Approximate values from a learned model for materials that may not exist (not first-principles results).

ML-DFT-r2SCAN run on CaIrPtIn2 (No. 129) finished: resistivity times mean free path = 17 ×10⁻¹⁶ Ω m²